crystal	space group	functional	predicted VBM–CBM gap [eV]
La2Ru2P2C	C2/m	ML-HSE06 hybrid DFT	0.00
Rb3PdO2	Pnnm	ML-HSE06 hybrid DFT	1.77
Bi$_3$TeCl$_7$	P3m1, trigonal	ML-HSE06 hybrid DFT	3.07
C15H14O5	P21	ML-HSE06 hybrid DFT	3.98
SnSi$_2$Se$_6$	C2/c, monoclinic	ML-HSE06 hybrid DFT	1.93
AgGeHS2	Pccn	ML-HSE06 hybrid DFT	2.72
tricalcium silicate	I4/m, tetragonal	ML-DD-r2SCANH	7.24
Sc$_2$PbTe	R$\bar{3}$m, rhombohedral	ML-HSE06 hybrid DFT	0.00
strontium hexagallate	C2, monoclinic	ML-HSE06 hybrid DFT	4.16
SrTa$_4$S$_8$	C2/m, monoclinic	ML-HSE06 hybrid DFT	0.00
LiTaSiO$_5$	P2$_1$/c, monoclinic	ML-HSE06 hybrid DFT	5.63
Nb$_2$Ga$_6$CoTe$_6$Se	P2$_1$, monoclinic	ML-HSE06 hybrid DFT	0.17